We used a machine-learned model to estimate what the named method would give for every value below; these are not calculations or measurements. Some random noise has been added.

Q: What is the ML-predicted r2SCAN relaxed work of adhesion for the Sn(100)/Mo5Si3(101) (W5Si3 structure) interface after the addition of 4.8e14 atoms/cm² of Ti (remark: not checked against measurements)? A: 2.3 J/m2.
The ML-predicted r2SCAN+rVV10 relaxed separation work for the Ga(010)/AlF3(10-10) (rhombohedral trifluoride structure) junction incorporating a sheet density of 5.0e14 N atoms per cm² (remark: this method failed a lab check: a work of adhesion's change between two substrates) is about 0.4 J/m2.
Modelling Cu3Au(111) deposited over S at 11.2 atoms per nm² on IrO2(101) (rutile structure) (remark: not checked against measurements) with ML-predicted r2SCAN, one finds that the work of separation (relaxed, with the impurity staying on whichever surface gives the lower energy) is 0.8 J/m².
In the case of the Pt(001)/WO3(010) (monoclinic tungsten trioxide structure) interface with 7.2 S atoms per square nanometre (remark: not checked against measurements), the relaxed separation work (lower of the values for leaving the impurity on the film or on the substrate) from ML-predicted r2SCAN is 0.30 J/m2.
Going by ML-predicted r2SCAN+rVV10, the relaxed work of adhesion for Sn(100) bonded to TiSi(210) (FeB structure) with H impurities at 1.2e15 cm⁻² in between (remark: this method has passed no lab check, and failed one on pairs that react) should be 0.8 J/m2.
Question: For Ca(111) in contact with Sc2O3(110) (bixbyite structure) across an interface containing H impurities at 1.3e15 cm⁻² (remark: this method failed a lab check: a work of adhesion's change between two substrates), what is the work of separation (relaxed separated slabs minus the joined interface, per unit area, with the impurity on its preferred side) in ML-predicted r2SCAN+rVV10? Answer: 1.35 J/m2.
Within the ML-predicted r2SCAN+rVV10 approximation, the relaxed film-substrate work of separation for the interface between Ni(001) and fluorite-type CaF2(111) containing C at 0.60 monolayer coverage (remark: this method failed a lab check: a work of adhesion's change between two substrates) takes the value about 0.5 J/m2.
Evaluating the relaxed work of separation (impurity left on the energetically preferred surface) for RuAl(110) on Re-ended rhenium diboride-type ReB2(0001) with N at a dose of 1.2e15 cm^-2 between them (remark: this method has passed no lab check, and failed one on pairs that react) with ML-predicted r2SCAN+rVV10 gives 2.79 J/m2.
For a system consisting of Pt(001) on SrMoO4(112) (scheelite structure) with Cr at an areal density of 10.2 nm^-2 where the two meet (remark: this method failed a lab check: a work of adhesion's change between two substrates), the ML-predicted r2SCAN+rVV10 interfacial work of separation (both surfaces relaxed, impurity retained by the one that binds it more strongly) is 1.73 J/m².
